* amorphous Si54Ca25Ni11Ge10 oxide: ML-r²SCAN+rVV10 (remark: a learned potential made the glass) E-modulus 68 GPa
* KBeInF4 in P21/m, monoclinic, (100) surface: ML-DFT (r2SCAN) surface energy γ 0.12 J/m²
* Os3Nb on an a-ZrO2 substrate: ML-DFT (r2SCAN) (remark: a learned potential made the glass; this method failed a lab check) gate electrode EWF 4.30 eV
* ZnSi3 on an a-Al2O3 substrate: ML-DFT (r2SCAN) (remark: a learned potential made the glass) unrelaxed work of adhesion 1.56 J/m²
* K2ScUTe4 in P2/m, monoclinic, neutral Te-site vacancy (V_Te), Te-rich: ML-r²SCAN+rVV10 defect formation enthalpy ΔHf 4.09 eV
* Nb2Ir2GaSb in I-42d, Mo on Sb's site: ML-r²SCAN with HSE06 band edges (remark: further charges may be stable) ε(0/−) − Ev 0.72 eV
* MnHgGe in P4/nmm: ML-DFT (r2SCAN) bulk modulus 57 GPa
* Sr3Ir on an a-Al2O3 substrate, with 4.5 interfacial O atoms per nm²: ML-DFT (r2SCAN) (remark: a learned potential made the glass; this method failed a lab check) gate electrode EWF 3.16 eV
* monolayer PdSe2/Cu (100): ML-r²SCAN+rVV10 rigid work of separation 2.01 J/m²
* W3SbSe5 in Pm, monoclinic: ML-r²SCAN+rVV10 heat of formation -0.38 eV atom⁻¹
* Ge (111) with an Ag3PS4 (100) overlayer, coincidence cell 2: ML-r²SCAN+rVV10 with HSE06 band edges valence-band edge of Ag3PS4 above that of Ge -1.41 eV
* La2Zn6Sn3 in P-62m, hexagonal: ML-DFT (r2SCAN) bulk modulus 69 GPa
* V in P63/mmc, hexagonal, dilute solid solution of silicon: ML-DFT (r2SCAN) E_sol relative to the pure solute element -1.61 eV
* amorphous Sb17Ge13Se58Te12: ML-r²SCAN+D3 (remark: a learned potential made the glass) estimated electronic band gap ignoring tail states 1.46 eV
* SrMg2Bi2 (0001) on InGaP2 (001) [zincblende (100)]: ML-r²SCAN+rVV10 (remark: this method failed a lab check) W_sep 1.10 J/m²
* B-doped Ru at 850 K: ML-DFT (r2SCAN) segregation free energy at grain boundaries (ΔF_seg) -1.59 eV